These calculated values have been blurred a little, so none is exact.

Density functional theory with approximate r2SCAN+rVV10 with HSE06 band edges puts the valence band offset of BeO with respect to BaZnOS for hexagonal BeO(10-10) grown on orthorhombic BaZnOS(110) at -3.24 eV.
At the approximate r2SCAN level, the metastable (3-/2-) CTL above the VBM for interstitial oxygen paired with a silicon-for-hafnium substitution in monoclinic hafnium oxide is about 4.86 eV.
For reference, the approximate HSE06 Em in the (0 0 1) plane for calcium diffusing interstitially in hexagonal lanthanum oxide (q = +2) is about 0.94 eV.
Approximate HSE06 predicts the segregation energy from bulk Al0.25Ga0.75As for manganese substituted for aluminum or gallium at the interface between Al0.25Ga0.75As and the GaAs(001) substrate (1.56×10¹⁴ atoms/cm²) to be about -0.01 eV.
As for a silicon-for-hafnium substitution paired with a magnesium-for-hafnium substitution in ordered Hf0.5Zr0.5O2 (Pc, ordered mixed crystal) (remark: the host may rearrange around Mg_Hf–Si_Hf(0)), the association energy (isolated defects minus complex) for Mg_Hf^{1-} + Si_Hf^{1+} ⇌ (Mg_Hf-Si_Hf)^{0} with approximate r2SCAN comes out at about 1.6 eV.
The entry for the cubic LuRh2(111)/TiO2(101) [P4_2/mnm] interface (remark: this method failed a lab check: work of separation) records the approximate r2SCAN+rVV10 interface separation energy as 3.76 J m-2.
With exchange and correlation described by approximate r2SCAN, the metastable (2-/1-) CTL above the VBM for a lithium-for-zinc substitution paired with a lithium-for-zinc substitution in zinc selenide (ZnSe) is about 0.29 eV.
Approximate r2SCAN+rVV10 | Re(0001) on TaN-ended Ta2N(11−21) (ε-Fe2N structure) | work of interfacial separation per unit area | about 4.84 J m-2
Evaluating the interface separation energy for the cubic KZnF3(110)/fluorite CaF2(110) interface with approximate r2SCAN+rVV10 gives about 1.0 J m-2.
